According to ML-r2SCAN+U, Br2 Hf12 Ni5 Se4 (space group P-1) has a shear modulus of 37.4 GPa.

At the ML-r2SCAN level, H9 Li2 Ni6 Rh1 (space group P-3m1) shows a shear modulus of 60 GPa.

According to ML-r2SCAN, C40 Pd1 Si39 (space group Cm) has a shear modulus of 188 GPa.

At the ML-r2SCAN level, Ni1 Y3 Zn2 (space group R-3m) shows a shear modulus of 34.2 GPa.

At the ML-r2SCAN level, Bi1 Li6 Sb1 (space group R-3m) shows a shear modulus of 25.6 GPa.

At the ML-r2SCAN+rVV10 level, As3 Bi8 La3 Y10 (space group P63/mcm) shows a shear modulus of 41.9 GPa.

According to ML-r2SCAN+rVV10, N1 O7 Ta2 (space group C2/m) has a shear modulus of 47.8 GPa.

According to ML-r2SCAN+rVV10, C9H9P3Zn2 (space group P-1) has a shear modulus of 8.6 GPa.

According to ML-r2SCAN, Co4 Fe1 Ge1 Nd1 (space group Cm) has a shear modulus of 46.2 GPa.

At the ML-r2SCAN level, B4 Mo1 Sc1 (space group Amm2) shows a shear modulus of 221 GPa.

At the ML-r2SCAN+U level, Co2 Cr3 Cs1 O11 (space group Cmcm) shows a shear modulus of 30.5 GPa.

At the ML-r2SCAN level, Ag1 Cs2 Te6 Y3 (space group P3m1) shows a shear modulus of 16.8 GPa.

According to ML-r2SCAN, Ag1 Ga3 Mg2 (space group Cmcm) has a shear modulus of 21.8 GPa.

According to ML-PBEsol, O12 Ru1 Sr4 Ti3 (space group R-3m) has a shear modulus of 99 GPa.

At the ML-r2SCAN level, Ag4 Ga3 In13 Mg3 (space group I4/mcm) shows a shear modulus of 13.1 GPa.

At the ML-r2SCAN+rVV10 level, Rb4Na6Sn2Ge3S15 (space group Amm2) shows a shear modulus of 11.5 GPa.